Estimates, from a fitted model

Under ambient conditions, UTa₄Pb₂SeO₁₈ has an ML-estimated volume per atom V₀ of 15.22 Å³.